formula	space group	theory	me* [m_e]
Bi2C6Cd3O18Tl4	R-3m, no. 166	ML-r2SCAN+rVV10	1.00
K2Hf(AsO4)2	P-3	ML-DFT-r2SCAN	0.57
Ag2Cr12CuS24V3	P2_12_12_1, no. 19	ML-r2SCAN+rVV10	5.1
Br3Li7O12V4	R3m, no. 160	ML-DFT-r2SCAN	8.5